Machine-learning estimates, not calculations

ML-estimated r²SCAN+rVV10 run on hexagonal Ru (0001)/orthorhombic YGe (001) interface finished: work of separation = 3.06 J m-2
ML-estimated r²SCAN+rVV10 run on Pnma CaSnO3(001) on Fm-3m Li2S(110) finished: work of separation = 1.35 J m-2